# Approximate values from a learned model

ML-HSE run on Ca3Al3Si2TaO14 in P321 finished: ΔHf = -3.17 eV per atom
ML-r²SCAN run on Ti2Cu2SbP in P-6m2 finished: ΔHf = -0.52 eV per atom
ML-r²SCAN+rVV10 run on C16H24N6O22 in P-1 finished: ΔHf = -0.68 eV per atom
ML-r²SCAN run on Ni3Au2Al2 in R-3m finished: ΔHf = -0.37 eV per atom